Machine-learning estimates for materials that may not exist (not first-principles results)

Crystal & Space group & Functional & Result \\
\hline
BaSrGa3 & Cmcm, no. 63 & ML-DFT-r2SCAN & states at Fermi level 0.7 per eV per atom \\
Tl2Cu4Ge9Ru4Br14O24 & P-1 & ML-r²SCAN+U+rVV10 & vibrational free energy (100 K) 50 meV/atom \\